Learned estimates of DFT results (not first-principles results):

At the ML-r2SCAN meta-GGA level, BaSn(SO$_4$)$_2$ (P$\bar{3}$m1, no. 164) shows an effective mass (holes) of 2.89 m_0. At the ML-r2SCAN meta-GGA level, a dilute Ni solute in In (I4/mmm) shows a solution energy relative to the elemental solute of 0.95 eV. At the ML-r2SCAN on a learned potential's paths level, vacancy-mediated lanthanum self-diffusion in La$_5$Ta$_4$Bi$_5$O$_{24}$ (C2/c, no. 15) (ion charge: 3, path: the easiest) shows a barrier height for migration of 2.92 eV. At the ML-r2SCAN meta-GGA level, LuTi$_4$Al$_6$Ga$_2$Pd$_2$ (P6/mmm, no. 191) shows an unscreened plasma frequency of 2.56 eV. According to ML-r2SCAN and r2SCAN+rVV10, CuInSiS$_4$ (I$\bar{4}$, no. 82) has a high-frequency relative permittivity of 6.17. According to ML-HSE06+SOC, an In$_x$Al$_{1-x}$As (x = 0.75)/InAs$_{1-x}$Sb$_x$ (x = 0.0625) heterostructure, coherently strained to (110)-oriented GaSb (remark: this method failed a lab check) has a conduction band discontinuity ΔE$_c$ (positive if higher in InAs$_{0.9375}$Sb$_{0.0625}$) of -0.20 eV. According to ML-r2SCAN+U, Zn$_2$Co$_3$CuCl$_5$F$_{10}$ (P1, no. 1) has an effective mass (holes) of 6.2 m_0. According to ML-r2SCAN meta-GGA, a ScRe$_2$/GaN(10$\bar{1}$0) Schottky junction has an interfacial energy per unit area (γ$_{int}$) of 0.89 J m⁻². According to ML-r2SCAN meta-GGA, a dilute W solute in Pt (Fm-3m) has a solution energy relative to the elemental solute of -1.91 eV. At the ML-r2SCAN+rVV10 level, Cu(001)/CaCO$_3$(10$\bar{1}$4) (remark: this method failed a lab check) shows a work of separation W$_{sep}$ of 0.63 J m⁻². According to ML-r2SCAN meta-GGA, the point defect Vac$_\text{O}$ (q = 0) in Cd$_3$IrO$_6$ (P2$_1$/c, no. 14) (oxygen chemical potential at its upper limit) has an E$_{form}$ of 2.26 eV. According to ML-r2SCAN+rVV10, Mn$_3$SnHg$_3$P$_3$Se$_{10}$ (Pbam, no. 55) has an estimated band gap of 0.79 eV. According to ML-r2SCAN meta-GGA, NaSr2Au4 (R-3m) has a bulk modulus B$_0$ of 39.9 GPa. According to ML-r2SCAN meta-GGA, amorphous Sr$_{0.45}$Al$_{0.25}$Hf$_{0.18}$Si$_{0.12}$O$_{1.05}$N$_{0.25}$ (remark: a learned potential made the glass) has a total dielectric constant (electronic + ionic) of 12.4. According to ML-r2SCAN with HSE06 band edges, the point defect H$_\text{i}$ in Cu$_3$VTe$_4$ (P$\bar{4}$3m, no. 215) (remark: further charges may be stable) has a (+1/0) donor level above the valence band of 0.39 eV. At the ML-r2SCAN with HSE06 band edges level, a CaAu$_5$/BeTe(001) Schottky junction (remark: this method failed a lab check) shows a Schottky barrier to the conduction band of 1.60 eV. According to ML-r2SCAN meta-GGA, RbNa2Cd2F7 (P-1) has a bulk modulus B$_0$ of 51.8 GPa. According to ML-r2SCAN meta-GGA, Ag$_2$In$_2$GeS$_6$ (C2/m, no. 12) has an effective mass (holes) of 0.67 m_0. At the ML-r2SCAN meta-GGA level, amorphous Y$_{52}$Ni$_{27}$Hf$_{21}$ (at.%) (remark: a learned potential made the glass; the modulus is about 15% above a fully relaxed glass's) shows a Young's modulus of 49.0 GPa. At the ML-r2SCAN meta-GGA level, La$_3$Co$_2$In$_4$ (P$\bar{6}$, no. 174) shows a shear modulus of 30.7 GPa. At the ML-r2SCAN+rVV10 level, amorphous Si$_{40}$As$_{45}$Te$_{15}$ (at.%) (remark: a learned potential made the glass) shows a formation energy E$_f$ of 0.06 eV atom⁻¹. According to ML-r2SCAN+rVV10 with HSE06 band edges, the point defect Vac$_\text{As}$ in Al$_4$SbAs$_3$ (P$\bar{4}$3m, no. 215) (in the growth regime where the defect forms most readily) (remark: further charges may be stable) has a formation energy ΔE$_f$ with the Fermi level at the center of the bandgap of 2.79 eV. According to ML-r2SCAN with HSE06 band edges, Tb on AlGaN2(10-10) (remark: this method failed a lab check; 4f levels left out) has a Schottky barrier to the conduction band of 1.58 eV. According to ML-r2SCAN meta-GGA, TlBi$_8$Pt$_3$ (Im$\bar{3}$m, no. 229) has an α$_V$/3 at 300 K of 13.6 10⁻⁶/K.